According to ML-DFT (r2SCAN), a neutral Ba vacancy in Zr3HfBa2 [P21/m, No. 11] (Ba-rich) has a defect formation energy of 1.31 eV.

At the ML-r2SCAN+rVV10 level, the (110) surface of BeZnSe2 [Pna21] shows an ionization energy of 6.14 eV.

At the ML-DFT (r2SCAN) level, cubic Tm2O3 (temperature: 300) shows an isotopically pure average lattice thermal conductivity at 300 K (r2SCAN, BTE) of 14.8 W/(m·K).

At the ML-DFT (r2SCAN) level, La2MgCoAl [P-1, No. 2] shows a G of 20.2 GPa.

At the ML-DFT (r2SCAN) level, Cs3RbSc12Zr8N24 [P-3m1] shows an incompressibility of 160 GPa.

According to ML-DD-RSH-CAM, an O atom occupying a F lattice site in NiF2 [P42/mnm, No. 136] (remark: further charges may be stable) has a charge-state transition level (−1/0) referenced to the VBM of 5.67 eV.

According to ML-r2SCAN+rVV10 with HSE06 band edges, Mg on Sn's site in Mg2SnSiAs4 [I-4] (in the growth that favours it most) (remark: further charges may be stable) has a midgap formation energy of 1.23 eV.

At the ML-r2SCAN+rVV10 level, InAlSe2 [C2/c, No. 15] shows an incompressibility of 25.7 GPa.